Machine-learning estimates for real and hypothetical materials (not simulated directly)

At the ML-r2SCAN+rVV10 with HSE06 band edges level, a ZrB₂(101̄1)/ScTaO₄(010) stack (remark: this method failed a lab check) shows an electron barrier of 1.32 eV. According to ML-r2SCAN+rVV10 with HSE06 band edges, Fm-3m CoSi2(111) on Pnma Sn2S3(001) (remark: this method failed a lab check) has an electron barrier of 0.56 eV. According to ML-r2SCAN+rVV10 with HSE06 band edges, a Cu(110)/GaAs(110) stack (remark: this method failed a lab check) has an electron barrier of 0.76 eV. At the ML-r2SCAN+rVV10 with HSE06 band edges level, a PtAl(100)/InGaP₂(001) [zincblende (100)] stack (remark: this method failed a lab check) shows an electron barrier of 1.06 eV. According to ML-r2SCAN+rVV10 with HSE06 band edges, a CaAg(010)/InAs(110) stack (remark: this method failed a lab check) has an electron barrier of -0.38 eV. According to ML-r2SCAN+rVV10 with HSE06 band edges, a Fe₄N(110)/zinc-blende YN(110) stack (remark: this method failed a lab check) has an electron barrier of 1.04 eV. According to ML-r2SCAN+rVV10 with HSE06 band edges, a MgAg(100)/HgCdTe₂(001) [zincblende (100)] stack (remark: this method failed a lab check) has an electron barrier of -0.32 eV. According to ML-r2SCAN+rVV10 with HSE06 band edges, an YB₄(100)/LuTaO₄(010) stack (remark: this method failed a lab check) has an electron barrier of 0.83 eV. According to ML-r2SCAN+rVV10 with HSE06 band edges, Pm-3m Sc3InN(100) on Fm-3m SrTe(100) (remark: this method failed a lab check) has an electron barrier of 0.18 eV. According to ML-r2SCAN+rVV10 with HSE06 band edges, Im-3m W(110) on Fm-3m Mg2Ge(111) (remark: this method failed a lab check) has an electron barrier of -0.11 eV. According to ML-r2SCAN+rVV10 with HSE06 band edges, a Zr₃Te(110)/Bi₂O₂Se(112) stack (remark: this method failed a lab check) has an electron barrier of -0.58 eV. At the ML-r2SCAN+rVV10 with HSE06 band edges level, a Pt(111)/InSb(111)A stack (remark: this method failed a lab check) shows an electron barrier of -0.02 eV.